Machine-learning estimates for known or invented materials (not calculations).

We ran ML-r²SCAN on monoclinic LaHf$_{3}$Ni$_{9}$B$_{8}$Au$_{3}$ in No. 12 and found that its resistivity ρ at 300 K is 43.9 μΩ cm.
When trigonal GaMn$_{4}$Er$_{4}$Si$_{4}$Ge in No. 162 is calculated with ML-r²SCAN, the resistivity ρ at 300 K is 106 μΩ cm.
When orthorhombic La$_{3}$Cu$_{4}$Sb$_{2}$As$_{4}$Pt$_{2}$ in No. 25 is calculated with ML-r²SCAN, the resistivity ρ at 300 K is 38.1 μΩ cm.
When hexagonal Fe$_{5}$Nb$_{2}$Zr in No. 186 is calculated with ML-r²SCAN, the resistivity ρ at 300 K is 85 μΩ cm.
When DyMn8Si in Cmcm is calculated with ML-r²SCAN, the resistivity ρ at 300 K is 110 μΩ cm.
We ran ML-r²SCAN on hexagonal Al$_{3}$Cu$_{2}$Ac in No. 191 and found that its resistivity ρ at 300 K is 14.9 μΩ cm.
When monoclinic BiSnNb in No. 12 is calculated with ML-r²SCAN, the resistivity ρ at 300 K is 68 μΩ cm.
When CaNiAu in P-62m is calculated with ML-r²SCAN, the resistivity ρ at 300 K is 20.1 μΩ cm.
We ran ML-r²SCAN on trigonal TaZr$_{6}$HfN$_{6}$ in No. 156 and found that its resistivity ρ at 300 K is 44.1 μΩ cm.
We ran ML-r²SCAN on CaMn2GeN4 in Pc and found that its resistivity ρ at 300 K is 92 μΩ cm.
We ran ML-r²SCAN on orthorhombic In$_{6}$NbTi$_{5}$ in No. 71 and found that its resistivity ρ at 300 K is 39.3 μΩ cm.
We ran ML-GGA-PBEsol on HgLaCo2O6 in P4/mmm and found that its resistivity ρ at 300 K is 37.5 μΩ cm.
When BaNiGe3 in I4mm is calculated with ML-r²SCAN, the resistivity ρ at 300 K is 22.3 μΩ cm.
We ran ML-r²SCAN on hexagonal Ti$_{4}$Cd$_{2}$N$_{3}$ in No. 187 and found that its resistivity ρ at 300 K is 33.9 μΩ cm.
We ran ML-PBEsol+SOC on monoclinic Ni$_{8}$In$_{2}$TlMg$_{2}$ in No. 10 and found that its resistivity ρ at 300 K is 18.8 μΩ cm.
We ran ML-r²SCAN on tetragonal VTi$_{2}$Ba$_{3}$N$_{6}$ in No. 129 and found that its resistivity ρ at 300 K is 82 μΩ cm.